Formula; Method; Remark; Threshold voltage shift ΔV_th [V]
amorphous SiO2/HfO2 with an oxide layer of Tb; ML-DFT-r2SCAN; "a learned potential made the glass; this method failed a lab check; the HfO2 is largely crystalline"; -0.410